Machine-learning estimates, not calculations

* InGaZnO4 [P2/m], complex of aluminum replacing a gallium atom and a sodium interstitial, an ordered alloy: estimated HSE06 binding energy (positive if they attract) (between neutral defects) 0.04 eV
* HfO2 [Pca21], nearest-neighbor pair of interstitial O and a Na_i interstitial: surrogate HSE06 binding energy (positive if they attract) (Na_i(+1) + O_i(-2) → Na_i–O_i(-1)) 0.75 eV
* 4H-SiC, nearest-neighbor pair of substitutional silicon on the carbon sublattice and substitutional hafnium on the silicon sublattice: ML-estimated HSE06 binding energy (attraction positive) for Hf_Si(0) + Si_C(+1) → Hf_Si–Si_C(+1) 0.36 eV
* alpha-quartz SiO2 [P3221], K_i interstitial beside a Cd atom occupying a Si site: estimated HSE06 complex binding energy, Cd_Si(-2) + K_i(-1) → Cd_Si–K_i(-3) 0.18 eV
* theta-Al2O3, Ga_Al-Ti_Al complex: surrogate HSE06 (remark: shallow levels aren't counted) transition level below conduction band (0/-1) 0.88 eV
* bulk 2H-MoS2, substitutional tantalum on the molybdenum sublattice paired with tungsten at a molybdenum site: ML-predicted HSE06 binding energy, neutral complex from neutral partners -0.13 eV
* wurtzite BeO, complex of a vacancy on the O sublattice and an interstitial Co atom at nearest-neighbour separation: ML-predicted HSE06 binding energy for all-neutral constituents 2.45 eV
* cubic diamond (C), Mg on C's site next to interstitial K: ML-estimated HSE06 binding energy with the Fermi level at the valence band's top 1.08 eV
* β-Ga2O3, nearest-neighbour configuration of Zr occupying one Ga site and the Re_Ga substitutional defect: ML-predicted HSE06 (remark: shallow levels aren't counted) ε(+3/+2) measured down from the conduction band edge 2.03 eV
* HfZrO4 [Pc], migration of interstitial Cr, ordered ferroelectric, charge +2: estimated r2SCAN diffusion barrier 2.17 eV
* monoclinic ZrO2, nearest-neighbor pair of substitutional W on the Zr sublattice and a Ga_Zr substitution: ML-HSE06 binding energy evaluated at mid-gap 0.74 eV
* cubic GaAs, V_Ga vacancy beside a fluorine atom occupying an arsenic site: estimated HSE06 pair binding energy for a Fermi level at the conduction band's bottom 1.66 eV
* zinc-blende ZnS [F-43m], Cu_Zn substitution next to S in place of one Zn atom: ML-estimated HSE06 (remark: shallow levels aren't counted) energy of the 0/-1 transition above the valence band top 1.11 eV
* anatase (TiO2), Li_Ti-C_i pair: ML-predicted HSE06 (remark: shallow levels aren't counted) thermodynamic +3/+1 level above the valence band 1.11 eV
* diamond cubic Si [Fd-3m], nearest-neighbor pair of a Cr atom at an interstitial site and the Si vacancy: estimated HSE06 binding energy (positive if they attract) (v_Si(-1) + Cr_i(+1) → v_Si–Cr_i(0)) 2.44 eV
* wurtzite ZnO, complex of substitutional Li on the Zn sublattice and P replacing a Zn atom: estimated HSE06 Fermi-level-dependent binding energy at mid-gap 1.56 eV